Estimates, from a fitted model

Table. ML-estimated volume per atom V₀ [Å³ per atom].
ZrReP, 15.5
EuSiCd, 25
Cs2La3MnSb3O12, 18.0
ZnAg6GeTe2S4, 22
Tb₅Al₆Br₃O₁₅, 13.8
ScGd₂, 30
Na₆C₃Te₂AsO₃F₃, 18.8
As2Se3O3F12, 15.3